Estimates for ideal, clean interfaces

ML-r²SCAN+rVV10 predicts that a tetragonal AlInAs2(112) [zincblende (110)]/tetragonal Cu2ZnSiTe4(110) junction has a work of separation of 0.8 J/m².
ML-r²SCAN+rVV10 predicts that a cubic Ir(111)/orthorhombic ScAlO3(001) junction (remark: this method failed a lab check: work of separation) has a work of separation of 1.8 J/m².